In0.4375Al0.5625As0.625P0.375/InP on GaP0.6875Sb0.3125(110)
functional: ML-HSE06+SOC
remark: this method failed a lab check
valence-band offset (In0.4375Al0.5625As0.625P0.375 minus InP): -0.1 eV

amorphous Si48Sr34La18 oxynitride with 37% N
functional: ML-HSE
remark: a learned potential made the glass
estimated band gap including tail states: 3.7 eV

La3Sc3AlAuC6 (Pmma)
functional: ML-r²SCAN
formation energy: -0.5 eV per atom

monolayer MoSSe (Se side down) on Cd(10-10)
functional: ML-r²SCAN+rVV10
unrelaxed work of separation W_sep: 0.4 J/m2

Cd7In3I2Cl15 (P-42m)
functional: ML-r²SCAN+rVV10, averaged at 300 K
average hole effective mass: 1.7 m0

Fe2Au5 (C2/c)
functional: ML-r²SCAN
ħω_p: 4.2 eV

1L-WSe2 in contact with Y(0001)
functional: ML-r²SCAN+rVV10 with HSE06 band edges
remark: this method failed a lab check
electron injection barrier: 0.7 eV

Sr3In2As4 (C2/c), As migration by the vacancy mechanism, charge: -3, path: the easiest
functional: ML-r²SCAN+rVV10 on a learned potential's paths
migration barrier E_m: 0.8 eV

GdSc3(BO3)4 (R32)
functional: ML-r²SCAN+U
remark: without LO-TO splitting
highest-frequency Γ mode without LO–TO splitting: 1305 cm-1

Hf3N2 (R-3m)
functional: ML-r²SCAN
formation energy: -1.6 eV per atom

Sr2Ru2Ge2C (C2/m), (31-6) facet
functional: ML-r²SCAN
WF: 3.4 eV

Ca8Y15AuO32 (Cm)
functional: ML-HSE
estimated E_gap: 2.7 eV

Ba3Y2Ge3WN10 (Pnma)
functional: ML-HSE
estimated E_gap: 3.2 eV

3C-Ag(111)/trigonal CaMg2Bi2(0001)
functional: ML-r²SCAN+rVV10 with HSE06 band edges
remark: this method failed a lab check
electron injection barrier: 0.6 eV

amorphous SiO2/HfO2 with an oxide layer of 75% Ge and 25% Al
functional: ML-r²SCAN
remark: a learned potential made the glass; this method failed a lab check; the HfO2 is largely crystalline
ΔV_th: 0.02 V

Sr5Mg5In4Ga (Cmmm)
functional: ML-GGA-PBEsol
bulk modulus K: 33 GPa